Predictions of a model fitted to DFT:

## interface of InAs$_{0.1875}$P$_{0.8125}$ with Cd$_{0.0625}$Mg$_{0.9375}$S$_{0.75}$Te$_{0.25}$, pseudomorphic on GaSb(001)
ML-HSE06 + spin-orbit coupling results
remark: this method failed a lab check
hole barrier from the first layer into the second: 0.80 eV

## BaMn$_2$Cr$_2$F$_{12}$ in #224, F vacancy (V$_{\mathrm{F}}$)
ML-HSE06 hybrid DFT results
remark: further charges may be stable
transition level above valence band (+1/0): 2.72 eV

## AuInSn6 in P4/mmm
ML-r2SCAN meta-GGA results
bulk modulus: 55 GPa

## TiGe$_2$O$_4$ in #135, neutral Ge vacancy (V$_{\mathrm{Ge}}$), Ge-rich limit
ML-r2SCAN meta-GGA results
formation energy: 2.03 eV

## amorphous As75Ta22Al3 oxynitride with 17% N
ML-r2SCAN meta-GGA results
remark: a learned potential made the glass
predicted gap with tail states: 2.60 eV

## ScRu2In in Fm-3m, (210) surface
ML-RPBE results
adsorption energy of OH by RPBE: -0.94 eV

## orthorhombic zinc tantalate, H interstitial (H$_{\mathrm{i}}$), growth conditions most conducive to defect formation
ML-r2SCAN with HSE06 band edges results
remark: further charges may be stable
formation energy with Fermi level in mid gap: -0.19 eV

## amorphous Te35Ti65
ML-r2SCAN meta-GGA results
remark: a learned potential made the glass
density: 5.31 g/cm³

## P4/nmm BaHCl(001) on F-43m CdS(100)
ML-r2SCAN+rVV10 with HSE06 band edges results
valence offset (film less substrate): -0.35 eV

## HfTi$_2$Fe$_9$ in #166, Ti_Fe + Fe_Ti antisite pair, charge: 0
ML-r2SCAN meta-GGA results
energy to exchange two nearby atoms: 0.54 eV

## melt-quenched amorphous Si–La–Ta–O–N (20.9 at.% Si, 9.3 at.% La, 7.1 at.% Ta, 40.7 at.% O and 21.9 at.% N)
ML-HSE06 hybrid DFT results
remark: a learned potential made the glass
predicted gap with tail states: 3.82 eV

## Ni$_3$PtSb$_8$ in #10, (111) facet
ML-r2SCAN meta-GGA results
surface energy: 0.82 J/m2

## TlMn₃AuTe₄ in Ima2
ML-r2SCAN+rVV10 results
mean electron effective mass: 1.48 m_e

## CoGaTaS$_5$ in #183
ML-DFT (PBEsol) results
formation energy: -0.71 eV/atom

## Nb$_5$B$_3$ in #140
ML-r2SCAN, quasi-harmonic to first order results
mean linear thermal expansion at 300 K by r2SCAN: 5.5 10⁻⁶/K

## BiMnPd$_2$ in #123
ML-r2SCAN meta-GGA results
formation energy: -0.28 eV/atom